Machine-learning estimates (not calculations).

| compound | space group | theory | result |
|---|---|---|---|
| Pt5Ga | C2/m | ML-DFT-r2SCAN | DOS(E$_F$) (with SOC) 0.88 per eV per atom |
| As2OS2 | Cmc21 | ML-DFT-r2SCAN | maximum longitudinal piezoelectric modulus e 0.65 C/m2 |
| orthorhombic ScGa$_7$Co$_3$B$_7$Ir$_{14}$ | Cmcm | ML-DFT-r2SCAN | DOS(E$_F$) (with SOC) 0.273 per eV per atom |
| LaAuSb4Si2 | R-3m | ML-DFT-r2SCAN | 12 component of the elastic stiffness tensor in Voigt notation 45 GPa |
| monoclinic Ni$_3$PtSn$_4$ | Pm | ML-DFT-r2SCAN | reflectivity at 450 nm 51.8 % |
| monoclinic CoNbF$_6$ | C2/m | ML-r²SCAN shifted to the HSE06 gap | direct optical absorption onset E$_{onset}$ at 10 μm⁻¹ 4.79 eV |
| In$_{0.5}$Ga$_{0.5}$P/GaP heterojunction (substrate: GaAs(001)) | - | ML-HSE06 + spin-orbit coupling | predicted band gap of the second layer 1.55 eV |
| monoclinic Y$_4$AgSeS$_2$ | P2/m | ML-DFT-r2SCAN | ε′(633 nm) -3.4 |